Properties predicted by machine learning for real and hypothetical materials (not calculations)

formula  functional  remark  valence band offset of the first layer with respect to the second layer [eV]
Si/Si0.5Ge0.4375Sn0.0625 on Si(110)  ML-HSE06+SOC  this method failed a lab check  -0.70
Zn0.1875Cd0.8125Te/Hg0.625Cd0.375S0.125Te0.875 interface on CdTe(001)  ML-HSE06+SOC  this method failed a lab check  -0.25
ZnSe0.6875Te0.3125/InP interface on In0.125Ga0.875As(001)  ML-HSE06+SOC  this method failed a lab check  0.00
GaAs0.8125P0.1875/Al0.4375Ga0.5625As interface on Ge(110)  ML-HSE06+SOC  this method failed a lab check  0.19
In0.6875Ga0.3125As0.6875Sb0.3125/InAs on In0.1875Al0.8125Sb(001)  ML-HSE06+SOC  this method failed a lab check  0.25
AlAs0.6875P0.3125/GaAs0.8125P0.1875 interface on Hg0.5Mg0.5S(110)  ML-HSE06+SOC  this method failed a lab check  -0.62
InAs0.875Sb0.125/In0.5625Al0.4375As0.5625Sb0.4375 interface on In0.25Al0.75Sb(001)  ML-HSE06+SOC  this method failed a lab check  -0.01
Al0.1875Ga0.8125Sb/In0.875Al0.125As0.5625Sb0.4375 interface on Al0.875Ga0.125Sb(001)  ML-HSE06+SOC  this method failed a lab check  0.19
In0.75Al0.25P/Ge interface on Si0.25Ge0.75(001)  ML-HSE06+SOC  this method failed a lab check  -1.01
In0.25Ga0.75As/In0.625Al0.375P interface on InP(110)  ML-HSE06+SOC  this method failed a lab check  0.59
In0.5Al0.3125Ga0.1875As/CdS0.625Se0.375 interface on InP(001)  ML-HSE06+SOC  this method failed a lab check  0.94
Al0.75Ga0.25Sb/Al0.1875Ga0.8125Sb on GaSb(001)  ML-HSE06+SOC  this method failed a lab check  -0.25
GaAs0.8125Sb0.1875/Al0.125Ga0.875As0.8125P0.1875 interface on InP(001)  ML-HSE06+SOC  this method failed a lab check  0.20
MgS0.8125Te0.1875/In0.75Al0.25As on InP(001)  ML-HSE06+SOC  this method failed a lab check  -1.34
Al0.1875Ga0.8125As0.3125Sb0.6875/In0.75Al0.0625Ga0.1875As0.875Sb0.125 interface on InAs0.4375P0.5625(001)  ML-HSE06+SOC  this method failed a lab check  0.27
In0.375Ga0.625As0.1875P0.8125/In0.125Ga0.875As0.25P0.75 interface on GaAs(001)  ML-HSE06+SOC  this method failed a lab check  -0.09